Estimated by a model fitted to DFT

Q: What does ML-predicted r²SCAN+rVV10 give for Zn(0001) on Ti-ended Ti2AlN(0001) (211 MAX structure) (remark: this method has passed no lab check, and failed one on pairs that react)?
A: The ideal work of separation (W_sep) is 3.43 J m-2.

Task: estimate the ML-predicted r²SCAN+rVV10 result for NiGe (011) on top of TiGa3 (112).
Answer: separation work 2.22 J m-2

Q: What does ML-predicted r²SCAN+rVV10 give for TaNi2 (001) on top of Pt2Ge (10-11)?
A: The separation work is 4.06 J m-2.

Task: estimate the ML-predicted r²SCAN+rVV10 result for TmTl (110) on top of Mg (0001).
Answer: separation work 1.47 J m-2

Task: estimate the ML-predicted r²SCAN+rVV10 result for Pd4S (110) on top of LiCoO2 (0001) (remark: this method failed a lab check: work of separation).
Answer: separation work 1.32 J m-2

Task: estimate the ML-predicted r²SCAN+rVV10 result for P213 PdGa(100) on P42/mnm RuO2(110).
Answer: separation work 1.7 J m-2

Q: What does ML-predicted r²SCAN+rVV10 give for ScAl3 (110) on top of NiO (100) (remark: this method failed a lab check: work of separation)?
A: The separation work is 1.53 J m-2.

Task: estimate the ML-predicted r²SCAN+rVV10 result for cubic La (111) on top of BaO2H2 (001) (remark: this method failed a lab check: work of separation).
Answer: separation work 1.07 J m-2

Task: estimate the ML-predicted r²SCAN+rVV10 result for RuGa2 (111) on top of YNiBi (110).
Answer: separation work 1.89 J m-2

Task: estimate the ML-predicted r²SCAN+rVV10 result for Pa-3 SrN2O6(110) on R-3m RbNdO2(10-14).
Answer: separation work 0.69 J m-2

Q: What does ML-predicted r²SCAN+rVV10 give for VIr3 (100) on top of Sc5Ge3 (10-10)?
A: The separation work is 4.88 J m-2.

Q: What does ML-predicted r²SCAN+rVV10 give for FeSe2 (010) on top of CaO (100)?
A: The separation work is 0.47 J m-2.

Q: What does ML-predicted r²SCAN+rVV10 give for V (100) on top of AlB2-type YSi2 (11-20)?
A: The separation work is 2.96 J m-2.

Q: What does ML-predicted r²SCAN+rVV10 give for NbIr3 (100) on top of NbRu (101)?
A: The separation work is 5.45 J m-2.

Q: What does ML-predicted r²SCAN+rVV10 give for Ba2Nb5O9 (001) on top of Ta4N5 (001)?
A: The separation work is 3.56 J m-2.

Q: What does ML-predicted r²SCAN+rVV10 give for SrNb4O6 (001) on top of CsGeI3 (11-20) (remark: this method failed a lab check: work of separation)?
A: The separation work is 0.66 J m-2.

Q: What does ML-predicted r²SCAN+rVV10 give for TaSi2 (0001) on top of KYS2 (0001) (remark: this method failed a lab check: work of separation)?
A: The separation work is 0.28 J m-2.

Task: estimate the ML-predicted r²SCAN+rVV10 result for Ta2B (101) on top of ZrTe (11-20).
Answer: separation work 2.71 J m-2

Q: What does ML-predicted r²SCAN+rVV10 give for Ag3Sn (001) on top of TaN (10-10) (P-6m2)?
A: The separation work is 1.06 J m-2.

Q: What does ML-predicted r²SCAN+rVV10 give for AuSn (10-11) on top of V (110)?
A: The separation work is 3.1 J m-2.

Q: What does ML-predicted r²SCAN+rVV10 give for Ni3P (100) on top of HgI2 (001) (remark: this method failed a lab check: work of separation)?
A: The separation work is 1.09 J m-2.

Task: estimate the ML-predicted r²SCAN+rVV10 result for NbIr (101) on top of V2B3 (111).
Answer: separation work 4.71 J m-2

Q: What does ML-predicted r²SCAN+rVV10 give for CoSn (20-21) on top of Sr2Ge (100) (remark: this method failed a lab check: work of separation)?
A: The separation work is 1.3 J m-2.

Q: What does ML-predicted r²SCAN+rVV10 give for IrSi (101) on top of TaMoN (001)?
A: The separation work is 1.87 J m-2.

Q: What does ML-predicted r²SCAN+rVV10 give for Sr3BiN (110) on top of Cs2PtCl6 (110)?
A: The separation work is 1.25 J m-2.

Q: What does ML-predicted r²SCAN+rVV10 give for cubic ZnS (110) on top of SrTa2O6 (001)?
A: The separation work is 0.56 J m-2.

Q: What does ML-predicted r²SCAN+rVV10 give for I4/mmm ZrH2(112) on Fm-3m MgO(100) (remark: this method failed a lab check: work of separation)?
A: The separation work is 0.94 J m-2.

Q: What does ML-predicted r²SCAN+rVV10 give for F-43m BP(110) on F-43m GaP(110)?
A: The separation work is 1.68 J m-2.

Q: What does ML-predicted r²SCAN+rVV10 give for MgPd (110) on top of SrTiO3 (110) (remark: this method failed a lab check: work of separation)?
A: The separation work is 1.34 J m-2.

Task: estimate the ML-predicted r²SCAN+rVV10 result for I4/mmm SrGa4(103) on P212121 BaGeO3(001) (remark: this method failed a lab check: work of separation).
Answer: separation work 0.69 J m-2

Q: What does ML-predicted r²SCAN+rVV10 give for Pm-3m TiRu(110) on P-3m1 PtS2(0001) (remark: this method failed a lab check: work of separation)?
A: The separation work is 2.54 J m-2.

Task: estimate the ML-predicted r²SCAN+rVV10 result for Fm-3m YP(100) on Pm-3m ZrRu(100).
Answer: separation work 2.92 J m-2